# Neural-network predictions for materials that may not exist (not simulated directly)

When amorphous Hf58Mg31Y11 oxynitride with 7% N is calculated with ML-r2SCAN+rVV10 (remark: a learned potential made the glass), the E-modulus is 140 GPa.
When amorphous Zn39Sn35Si26 oxide is calculated with ML-r2SCAN+rVV10 (remark: a learned potential made the glass), the E-modulus is 97 GPa.